Estimates, from a fitted model

ML-estimated lattice parameter c [Angstrom]
Ba₄In₂S₅Se₂ (space group #127) 11.39
RbTb6CI12 (space group R-3) 16.43
GaOSm (space group #191) 8.09
AlFeNd₃S₇ (space group #173) 5.91
CeCuNi₈Si₄ (space group #140) 8.47
BaMg₂O₈P₂ (space group #148) 19.72
Pt₂.₄Ir₀.₆Co (space group #136) 7.04
Br₂Cu₃H₆MgO₆ (space group #164) 6.56